# Learned estimates of DFT results for real and hypothetical materials (not first-principles results)

| formula | space group | method | remark | result |
|---|---|---|---|---|
| C2 Ti1 V1(10-14) surface | R-3m, No. 166 | an ML model of the study of adsorption in HSE06+D4 (starting from r2SCAN's structures) | - | adsorption energy of O by HSE06+D4 0.33 eV |
| Co2 Cu12 Dy8 Pt6 Si3 | R3m, No. 160 | ML-r²SCAN | 4f levels left out | estimated band gap 0.00 eV |
| La0.5Bi0.5Al0.75Sc0.25O3/YScO3, (001) orientation, at the in-plane lattice constant of SrTiO3 | - | an ML model of a dielectric-dependent hybrid+SOC | this method failed a lab check | hole barrier from the first layer into the second 0.31 eV |
| Al2 Au1 Cu1 O4 | P-6m2, No. 187 | ML-r²SCAN | - | estimated band gap 1.17 eV |